Machine-learning estimates, not calculations

{"formula": "rock salt-structured TiC(001) covered by Sc(0001)", "xc": "ML-r2SCAN+rVV10", "remark": "this method has passed no lab check, and failed one on pairs that react", "separation work [J m-2]": 3.2}
{"formula": "monoclinic CuAl(112̄) covered by orthorhombic Hf₃AlN(010)", "xc": "ML-r2SCAN+rVV10", "ideal work of separation (W_sep) [J m-2]": 3.9}
{"formula": "orthorhombic PdGe(011) covered by trigonal Ti₂O(101̄0)", "xc": "ML-r2SCAN+rVV10", "ideal work of separation (W_sep) [J m-2]": 3.4}
{"formula": "cubic ZnSe₂(110) covered by hexagonal Co(0001)", "xc": "ML-r2SCAN+rVV10", "remark": "this method failed a lab check: work of separation", "ideal work of separation (W_sep) [J m-2]": 2.1}
{"formula": "cubic MgS(100) covered by hexagonal Lu(0001)", "xc": "ML-r2SCAN+rVV10", "remark": "this method failed a lab check: work of separation", "ideal work of separation (W_sep) [J m-2]": 1.4}
{"formula": "hexagonal Zr(101̄1) covered by cubic Al(111)", "xc": "ML-r2SCAN+rVV10", "ideal work of separation (W_sep) [J m-2]": 3.2}
{"formula": "cubic RbAu(110) covered by tetragonal CuAl₂(101)", "xc": "ML-r2SCAN+rVV10", "remark": "this method failed a lab check: work of separation", "ideal work of separation (W_sep) [J m-2]": 1.3}
{"formula": "orthorhombic RuGa₂(111) covered by cubic Mo₃Si(100)", "xc": "ML-r2SCAN+rVV10", "remark": "this method failed a lab check: work of separation", "ideal work of separation (W_sep) [J m-2]": 3.6}
{"formula": "orthorhombic Na₃AgO₂(001) covered by orthorhombic IrGe(001)", "xc": "ML-r2SCAN+rVV10", "remark": "this method failed a lab check: work of separation", "ideal work of separation (W_sep) [J m-2]": 1}
{"formula": "orthorhombic Rb₂PtS₂(011) covered by cubic Nb₃Pt(111)", "xc": "ML-r2SCAN+rVV10", "remark": "this method failed a lab check: work of separation", "ideal work of separation (W_sep) [J m-2]": 1.4}
{"formula": "rock salt-structured LiCl(001) covered by Ni(111)", "xc": "ML-r2SCAN+rVV10", "remark": "this method failed a lab check: a work of adhesion's change between two substrates", "separation work [J m-2]": 0.5}
{"formula": "cubic Al(110) covered by hexagonal Sc₅Si₃(0001)", "xc": "ML-r2SCAN+rVV10", "ideal work of separation (W_sep) [J m-2]": 2.7}
{"formula": "I41md NbP(103) on P63/mmc La(0001)", "xc": "ML-r2SCAN+rVV10", "ideal work of separation (W_sep) [J m-2]": 2.9}
{"formula": "trigonal MgCl₂(0001) covered by rhombohedral KNdTe₂(0001)", "xc": "ML-r2SCAN+rVV10", "ideal work of separation (W_sep) [J m-2]": 0.2}
{"formula": "P6/mmm BaAg5(10-10) on Cmce KO(111)", "xc": "ML-r2SCAN+rVV10", "remark": "this method failed a lab check: work of separation", "ideal work of separation (W_sep) [J m-2]": 0.4}
{"formula": "tetragonal MgH₂(110) covered by tetragonal MgF₂(110)", "xc": "ML-r2SCAN+rVV10", "ideal work of separation (W_sep) [J m-2]": 1.6}